# Predictions of a model fitted to DFT

- Ag12Zn3Al [P4/mmm]: ML-r²SCAN enthalpy of formation -0.01 eV atom⁻¹
- CaNiCu2Zn4 [R-3m]: ML-r²SCAN enthalpy of formation -0.16 eV atom⁻¹
- Hf12Ti5Al18 [P-3m1]: ML-r²SCAN enthalpy of formation -0.46 eV atom⁻¹
- RbAsS6 [Pmn21]: ML-r2SCAN+rVV10 enthalpy of formation -0.36 eV atom⁻¹
- Sr12TaCo2Ag4Sn14 [Cmmm]: ML-r²SCAN enthalpy of formation -0.52 eV atom⁻¹
- Ni2Sn2Te3O13 [P2_1]: ML-r2SCAN+rVV10 enthalpy of formation -1.36 eV atom⁻¹
- LaNp4SbSe6 [R3m]: ML-r2SCAN+rVV10 enthalpy of formation -1.82 eV atom⁻¹
- Pt3Ni24Ga5 [Pm-3m]: ML-r²SCAN enthalpy of formation -0.18 eV atom⁻¹
- Ba2Ni5Zn4 [Cmce]: ML-r²SCAN enthalpy of formation -0.14 eV atom⁻¹
- TlZnVO4 [P21]: ML-r2SCAN+rVV10 enthalpy of formation -2.01 eV atom⁻¹
- Gd2Co3Ga9 [Cmcm]: ML-r²SCAN enthalpy of formation -0.45 eV atom⁻¹
- Cr2SnPtAu4O12 [P2/m]: ML-r2SCAN+U enthalpy of formation -1.09 eV atom⁻¹